Properties predicted by machine learning for real and hypothetical materials (not calculations).

compound; functional; remark; ε(0)
55SiO2·22ZrO2·23TiO2 glass; ML-r2SCAN; a learned potential made the glass; 8.9
57.1SiO2·37SnO2·5.8In2O3 glass; ML-r2SCAN; a learned potential made the glass; 7.8
72.6ZrO2·19Al2O3·8.3TiO2 glass; ML-r2SCAN; a learned potential made the glass; 19.1
Nb18Ga17Te13Se52 glass; ML-r2SCAN; a learned potential made the glass; 16.2
67SnO2·13.6Al2O3·19.3SiO2 glass; ML-r2SCAN; a learned potential made the glass; 11.4
amorphous Hf64Y36 oxide; ML-r2SCAN; a learned potential made the glass; 19.3
52SiO2·35ZrO2·13ZnO glass; ML-r2SCAN; a learned potential made the glass; 9.5
31.6Al2O3·36.8SiO2·31.6SrO glass; ML-r2SCAN; a learned potential made the glass; 8.0
35.7Ta2O5·23La2O3·23.8HfO2·17.5TiO2 glass; ML-r2SCAN; a learned potential made the glass; 21.0
amorphous zirconium magnesium oxynitride (Mg/(Zr+Mg) = 0.18, N/(N+O) = 0.47); ML-r2SCAN; a learned potential made the glass; 26.8
Si0.38Al0.31Ti0.31O1.71N0.09 glass; ML-r2SCAN; a learned potential made the glass; 9.1
54.5HfO2·27.2SiO2·13.6ZrO2·4.7Al2O3 glass; ML-r2SCAN; a learned potential made the glass; 13.4
amorphous Hf46La43Si11 oxynitride with 6% N; ML-r2SCAN; a learned potential made the glass; 20.4
56.7ZrO2·25.7ZnO·7Y2O3·10.7SiO2 glass; ML-r2SCAN; a learned potential made the glass; 19.0
33HfO2·30.8WO3·26.4ZrO2·9.9Nb2O5 glass; ML-r2SCAN; a learned potential made the glass; 15.8
80.2TiO2·12.6Ta2O5·7.2Nb2O5 glass; ML-r2SCAN; a learned potential made the glass; 27.5